Estimates for ideal, clean interfaces

## TlF(100) on a BiAlO3(11-20) substrate
ML-predicted r²SCAN+rVV10 results
work of separation: 0.4 J/m²

## Au(111) on a TaSi2(0001) substrate
ML-predicted r²SCAN+rVV10 results
work of separation: 2.7 J/m²

## Y2Ti2O7(100) on a BeO(11-20) substrate
ML-predicted r²SCAN+rVV10 results
work of separation: 1 J/m²

## Pm-3m ScPt(111) on P-3m1 PtSe2(0001)
ML-predicted r²SCAN+rVV10 results
work of separation: 1.7 J/m²

## PtS(110) on a KLaO2(0001) substrate
ML-predicted r²SCAN+rVV10 results
work of separation: 0.6 J/m²

## Immm RbO(001) on Fd-3m ZnRh2O4(110)
ML-predicted r²SCAN+rVV10 results
work of separation: 1.1 J/m²

## Pm-3m NbIr3(100) on P4mm BaTiO3(100)
ML-predicted r²SCAN+rVV10 results
remark: this method failed a lab check: work of separation
work of separation: 3.7 J/m²

## I4/m Ti5Te4(100) on F-43m CdTe(110)
ML-predicted r²SCAN+rVV10 results
remark: this method failed a lab check: work of separation
work of separation: 0.2 J/m²

## I-42m Cu2CdSiTe4(001) on F-43m HfPdSn(100)
ML-predicted r²SCAN+rVV10 results
work of separation: 1.7 J/m²

## Y4C5(100) on a SrMg2N2(0001) substrate
ML-predicted r²SCAN+rVV10 results
remark: this method failed a lab check: work of separation
work of separation: 1.1 J/m²

## I41/amd YSi2(001) on Fm-3m NaBr(100)
ML-predicted r²SCAN+rVV10 results
remark: this method failed a lab check: work of separation
work of separation: 0.3 J/m²

## Cmcm BaCu4S3(011) on Pm-3m BaSnO3(110)
ML-predicted r²SCAN+rVV10 results
work of separation: 1.1 J/m²

## Ir3Ge7(100) on an AgCl(100) substrate
ML-predicted r²SCAN+rVV10 results
remark: this method failed a lab check: work of separation
work of separation: 1 J/m²

## P63/mmc Pm(0001) on Im-3m W(111)
ML-predicted r²SCAN+rVV10 results
work of separation: 3.5 J/m²

## TaB2(0001) on a Zr5Al3C(0001) substrate
ML-predicted r²SCAN+rVV10 results
work of separation: 4.7 J/m²

## Fdd2 Ag2O3(010) on Fm-3m HfO2(111)
ML-predicted r²SCAN+rVV10 results
work of separation: 1.5 J/m²